Estimates for ideal, clean interfaces

fcc Pb (100)/trigonal CaCd₂Sb₂ (01-11) interface
functional: ML-estimated r2SCAN+rVV10
remark: this method failed a lab check: work of separation
ideal work of separation: 0.6 J/m2

trigonal Ge₂Sb₂Te₅ (0001)/rhombohedral Bi₂Te₃ (0001) interface
functional: ML-estimated r2SCAN+rVV10
ideal work of separation: 0.31 J/m2

orthorhombic SrNbO₃ (010)/hexagonal PtSb (10-10) interface
functional: ML-estimated r2SCAN+rVV10
ideal work of separation: 1.45 J/m2

cubic ScPt₃ (110)/orthorhombic Sb₂S₃ (100) interface
functional: ML-estimated r2SCAN+rVV10
remark: this method failed a lab check: work of separation
ideal work of separation: 1.8 J/m2

Ba (110) in contact with scheelite-type SrMoO₄ (001)
functional: ML-estimated r2SCAN+rVV10
remark: this method failed a lab check: a work of adhesion's change between two substrates
ideal work of separation: 0.76 J/m2

orthorhombic W₂C (010)/fcc Pd (110) interface
functional: ML-estimated r2SCAN+rVV10
ideal work of separation: 4.57 J/m2

cubic RuAl (110)/L12 VRh₃ (110) interface
functional: ML-estimated r2SCAN+rVV10
ideal work of separation: 4.48 J/m2

cubic YH₂ (111)/tetragonal Cu₂ZnGeS₄ (110) interface
functional: ML-estimated r2SCAN+rVV10
remark: this method failed a lab check: work of separation
ideal work of separation: 1.21 J/m2

CsCl-type PrCd (111)/rhombohedral ScCl₃ (0001) interface
functional: ML-estimated r2SCAN+rVV10
remark: this method failed a lab check: work of separation
ideal work of separation: 0.47 J/m2

hexagonal LaGa₂ (10-11)/hexagonal Ho (10-10) interface
functional: ML-estimated r2SCAN+rVV10
ideal work of separation: 2.24 J/m2

tetragonal MoSi₂ (101)/tetragonal Sn (110) interface
functional: ML-estimated r2SCAN+rVV10
ideal work of separation: 2.15 J/m2

wurtzite-stannite Cu₂MgSiSe₄ (010)/trigonal Sm₂O₂S (0001) interface
functional: ML-estimated r2SCAN+rVV10
ideal work of separation: 0.61 J/m2